Calculated results with some random noise added

approximate HSE06 gives a Zn_Al-Zn_Al pair in sapphire (Al2O3) an E(+2/+1) - E_VBM of 0.08 eV.

approximate HSE06 predicts that a B_Al-B_Al pair in wurtzite AlN has an E(+1/0) - E_VBM of 0.65 eV.

approximate HSE06 predicts that a W_Hf-H_i pair in monoclinic HfO2 has a binding energy Eb (positive if bound) for (W_Hf-H_i)^{+3} from W_Hf^{+2} + H_i^{+1} of -0.14 eV.

approximate HSE06 predicts that a C_i-N_i pair in 4H-SiC (remark: N_i can rearrange into a lower defect) has a binding energy Eb (positive if bound) for (C_i-N_i)^{-1} from C_i^{0} + N_i^{-1} of 3.33 eV.